Q: What does ML-r²SCAN give for the (1 1 1) face of cubic Hf1 Mg1 Rh2 (space group Fm-3m)?
A: The surface energy γ is 2.25 J/m².

Q: What does ML-r²SCAN give for a neutral Zn vacancy in Cu3Zn4 (space group P63/m) (Zn-rich)?
A: The defect formation energy is 0.84 eV.

Task: estimate the ML-r²SCAN result for tetragonal Ir7 Ti3 (space group I4/mmm).
Answer: predicted band-gap energy 0.00 eV

Task: estimate the ML-GGA-PBEsol result for Y2Ni2Ge (space group F222).
Answer: enthalpy of formation -0.64 eV per atom

Task: estimate the ML-r2SCAN+rVV10 result for the (1 0 0) face of monoclinic Cd1 Cs2 Hg1 Rb2 Si2 Te8 (space group C2/c) (from the bulk band edges).
Answer: IP 4.39 eV

Task: estimate the ML-r²SCAN result for tetragonal La3 O13 Si18 Y5 (space group P4/nnc).
Answer: direction-averaged coefficient of linear thermal expansion (CLTE) at room temperature 7.1 10⁻⁶/K

Q: What does ML-r2SCAN+rVV10 with HSE06 band edges give for monolayer WSe2 on ZrSiS (remark: this method failed a lab check)?
A: The n-type SBH is 1.35 eV.

Task: estimate the ML-r²SCAN result for Nb3Ni2Au3 (space group P2/m).
Answer: enthalpy of formation -0.15 eV per atom

Task: estimate the ML-r²SCAN result for a-Al2O3 covered by largely disordered Zr3Ni, with 4.5 O/nm² at the interface (remark: a learned potential made the glass; this method failed a lab check).
Answer: effective gate work function φ_m,eff 3.55 eV

Q: What does ML-r²SCAN give for the (1 3 1) face of orthorhombic Fr1 O4 Re1 (space group Cccm) (from the bulk band edges)?
A: The IP is 7.76 eV.

Q: What does ML-r2SCAN+rVV10 give for the (2 0 1) face of monoclinic Ge2 O7 Sr3 (space group P21/m)?
A: The surface energy γ is 0.91 J/m².

Task: estimate the ML-r2SCAN+U result for tetragonal B6 Mo1 O18 W2 (space group P42/mnm).
Answer: bulk modulus 70 GPa

Task: estimate the ML model of a dielectric-dependent hybrid with spin–orbit coupling result for the β-(YxSc1−x)2O3 (x = 0.25)/β-AlxIn1−xGaO3 (x = 0.75) heterojunction, coherently strained to (−201)-oriented β-Al1.5Ga0.5O3 (remark: this method failed a lab check).
Answer: VBO (first layer relative to the second layer) 0.09 eV

Task: estimate the ML-r²SCAN result for crystalline NiTc on amorphous Al2O3 (remark: a learned potential made the glass).
Answer: W_sep (unrelaxed) 1.80 J/m²

Task: estimate the ML-r2SCAN with HSE06's shift result for amorphous Ba40Si33Zr27 oxide (remark: a learned potential made the glass; this method failed a lab check).
Answer: predicted Tauc bandgap E_g 5.56 eV

Task: estimate the ML-r²SCAN result for the (110) surface of Ga2O3 (space group I4mm).
Answer: surface energy γ 0.93 J/m²

Task: estimate the ML-r2SCAN+rVV10 result for a-S0.89Ge0.11 (remark: a learned potential made the glass).
Answer: gravimetric density 2.23 g/cm³

Task: estimate the ML-r2SCAN with HSE06's shift result for amorphous Ti81Al19 oxynitride with 10% N (remark: a learned potential made the glass; this method failed a lab check).
Answer: predicted Tauc bandgap E_g 3.65 eV

Q: What does an ML model of the study of adsorption in HSE06+D4 (starting from r2SCAN's structures) give for the (0 0 1) face of orthorhombic Cr5 Ni1 Pd11 Te7 Zn1 (space group Pmm2)?
A: The O adsorption energy (HSE06+D4) is 1.62 eV.

Task: estimate the ML-r2SCAN+rVV10 result for the 1L-GaS/VS2 interface.
Answer: W_ad (unrelaxed) 0.26 J/m²

Q: What does ML-r²SCAN give for amorphous Ga56Al33Sn11 oxide (remark: a learned potential made the glass)?
A: The static dielectric constant ε_0 is 10.9.

Task: estimate the ML-r²SCAN result for Sr12V12Sb2PtO39 (space group R3c) (at 300 K).
Answer: lattice thermal conductivity κ_l in the absence of isotopic disorder 1.67 W/m·K

Task: estimate the ML-r2SCAN+rVV10 with HSE06 band edges result for a film of cubic TiIr3(100) on orthorhombic LaLuO3(001) (remark: this method failed a lab check).
Answer: n-type SBH 3.01 eV

Q: What does ML-r2SCAN+rVV10 give for monoclinic Pb1 S4 Sn2 Sr1 (space group Cm)?
A: The effective mass of holes is 0.245 mₑ.

Q: What does ML-r2SCAN+U give for monoclinic Ba2 Ca3 O5 (space group P21/m)?
A: The shear modulus of elasticity is 46.0 GPa.

Task: estimate the ML-r2SCAN+rVV10 result for Cu(001)/baddeleyite-structured ZrO2(001) (remark: this method failed a lab check).
Answer: W_sep 1.20 J/m²

Q: What does ML-HSE give for the (0 1 3) face of orthorhombic Cu2 F8 Hf1 (space group I222) (from the bulk band edges)?
A: The IP is 10.29 eV.

Q: What does an ML model of a learned potential give for a-S0.36As0.34Ge0.15Te0.15?
A: The specific mass is 3.81 g/cm³.

Task: estimate the ML-r2SCAN+rVV10 result for amorphous aluminum calcium hafnium oxynitride (Ca/(Al+Ca+Hf) = 0.24, Hf/(Al+Ca+Hf) = 0.12, N/(N+O) = 0.2) (remark: a learned potential made the glass).
Answer: elastic modulus (E) 129 GPa

Q: What does ML-r²SCAN give for rhombohedral Cu1 Ru2 Sc4 Sn1 (space group R-3m)?
A: The enthalpy of formation is -0.51 eV per atom.

Q: What does ML-r2SCAN, without spin-orbit coupling, over all directions give for orthorhombic Nb2 O8 Rb3 Y1 (space group Pmma)?
A: The CBM effective mass is 0.83 mₑ.

Task: estimate the ML-HSE result for Hf3Al4C6 (space group R-3m).
Answer: predicted band-gap energy 0.00 eV